Zn$_6$Fe$_2$MoP$_2$O$_{16}$ in P-1 | ML-r2SCAN+U and HSE06 | total intensity of the IR-active modes 19660 km/mol
C$_{10}$H$_8$MnN$_6$O$_4$Cr$_2$ in P-1 | ML-r2SCAN+rVV10 and HSE06 | total intensity of the IR-active modes 9607 km/mol
Cs$_4$WO$_5$ in P-1 | ML-r2SCAN | total intensity of the IR-active modes 5227 km/mol
Mg$_2$(AsO$_4$)(OH) in P-1 | ML-r2SCAN | total intensity of the IR-active modes 4165 km/mol
MgMn$_4$O$_8$ in C2/m | ML-r2SCAN+U and HSE06 | total intensity of the IR-active modes 10139 km/mol
BaAuScS3 in Cmcm | ML-r2SCAN | total intensity of the IR-active modes 3106 km/mol
Se$_2$Pt$_3$O$_{10}$(TeO$_3$)$_2$ in C2/c | ML-r2SCAN | total intensity of the IR-active modes 17538 km/mol
Mg(NH$_3$)$_2$Cl$_2$ in Pnma | ML-r2SCAN+rVV10 and r2SCAN | total intensity of the IR-active modes 2744 km/mol
YSbO$_4$ in P2$_1$/c | ML-r2SCAN | total intensity of the IR-active modes 4975 km/mol
Ba$_8$ScTi$_6$InO$_{23}$ in Pnma | ML-r2SCAN | total intensity of the IR-active modes 46283 km/mol
Hf$_3$ThO$_8$ in I-42m | ML-r2SCAN | total intensity of the IR-active modes 13205 km/mol
MgPtS$_3$ in R-3 | ML-r2SCAN | total intensity of the IR-active modes 1349 km/mol
AgGdS$_2$ in Pnma | ML-r2SCAN and HSE06 | total intensity of the IR-active modes 1663 km/mol
Cs2PbCu(NO2)6 in Fmmm | ML-r2SCAN and HSE06 | total intensity of the IR-active modes 7737 km/mol
Na$_6$TaNbTe$_8$ in P-4m2 | ML-r2SCAN+rVV10 and r2SCAN | total intensity of the IR-active modes 1610 km/mol
KCO$_2$ in Cm | ML-r2SCAN | total intensity of the IR-active modes 2793 km/mol